Values estimated by a neural network for possibly hypothetical materials (not simulated directly)

With ML-r²SCAN+rVV10, we obtain for C2H8CdCl2N4S2 (P2, monoclinic) an electron density of states mass of 1.03 m_e.
Calculations on CuInHfSe2S (Cmcm, orthorhombic) with ML-r2SCAN yield an electron density of states mass of 1.02 m_e.
With ML-r2SCAN, we obtain for CuRhGeS4 (Imma, orthorhombic) an electron density of states mass of 0.69 m_e.
With ML-r²SCAN+U, we obtain for MgNi2F6 (P-31m, trigonal) an electron density of states mass of 17.3 m_e.